Estimated by a model fitted to DFT

formula & theory & work of separation [J/m²] \\
\hline
LaMg2 (100) [Fd-3m] on top of TmAu (100) [Pm-3m] & ML-estimated r2SCAN+rVV10 & 2.4 \\
Sr3SnO (110) [Pm-3m] on top of Co (10-10) [P6_3/mmc] & ML-estimated r2SCAN+rVV10 & 1.7 \\